Surrogate-model predictions

1. high-temperature BaGeO3 (001)/tetragonal MnO2 (100) interface: estimated r2SCAN+rVV10 work of separation 1.09 J/m²
2. P21/c MoO2(010) on R-3c GaF3(0001): estimated r2SCAN+rVV10 (remark: this method failed a lab check: work of separation) work of separation 1.58 J/m²
3. Pm-3m Sc3InN(110) on P-4m2 InGaSb2(100) [zincblende (110)]: estimated r2SCAN+rVV10 (remark: this method failed a lab check: work of separation) work of separation 2.11 J/m²
4. Ir (111)/LiF (001): estimated r2SCAN+rVV10 (remark: this method failed a lab check: a work of adhesion's change between two substrates) work of separation 0.47 J/m²
5. rhombohedral RbLaO2 (10-14)/hexagonal CaP (10-10) interface: estimated r2SCAN+rVV10 work of separation 1.01 J/m²
6. orthorhombic CrB (010)/cubic BaNbO3 (100) interface: estimated r2SCAN+rVV10 work of separation 5.26 J/m²
7. cubic ZrMo2 (111)/corundum-type Mg4Nb2O9 (0001) interface: estimated r2SCAN+rVV10 (remark: this method failed a lab check: work of separation) work of separation 2.49 J/m²
8. cubic HfW2 (111)/trigonal IrGe4 (0001) interface: estimated r2SCAN+rVV10 work of separation 4.56 J/m²
9. full-Heusler Co2FeAl (111)/cubic ZnS (111)A interface: estimated r2SCAN+rVV10 (remark: this method failed a lab check: work of separation) work of separation 2.34 J/m²
10. hexagonal Cr2AlC (0001)/cubic LaCd (111) interface: estimated r2SCAN+rVV10 work of separation 3.02 J/m²
11. Cmce Ga(001) on Pnma TiB(101): estimated r2SCAN+rVV10 work of separation 3.43 J/m²
12. Pnma Pt3Ge2(100) on Fm-3m SnTe(111): estimated r2SCAN+rVV10 (remark: this method failed a lab check: work of separation) work of separation 1.34 J/m²
13. L12-ordered CuAu3 (110)/B3 BeTe (110) interface: estimated r2SCAN+rVV10 (remark: this method failed a lab check: work of separation) work of separation 1.23 J/m²
14. CsCl-type ErMg (100)/hexagonal Pd2Ge (11-21) interface: estimated r2SCAN+rVV10 work of separation 3.25 J/m²
15. tetragonal NbRu (101)/D03 LaMg3 (111) interface: estimated r2SCAN+rVV10 work of separation 2.91 J/m²
16. P6/mmm TaB2(10-11) on F-43m AgI(110): estimated r2SCAN+rVV10 (remark: this method failed a lab check: work of separation) work of separation 0.76 J/m²